{"formula": "Sr4Hf8Zn2Co17Pd8", "sg": "P-4m2", "xc": "ML-r²SCAN", "L*": 77.3}
{"formula": "LiNbO3", "sg": "R3", "xc": "ML-r²SCAN", "Poisson's ratio ν": 0.288}
{"formula": "rhombohedral KBrO3(11-20) covered by cubic HfN(100)", "xc": "ML-r²SCAN+rVV10", "minimum distance across the interface d_min [Å]": 1.86}
{"formula": "Pb(111) on a fluorite-type BaF2(110) substrate", "xc": "ML-r²SCAN+rVV10", "remark": "this method failed a lab check", "contact angle [°]": 112}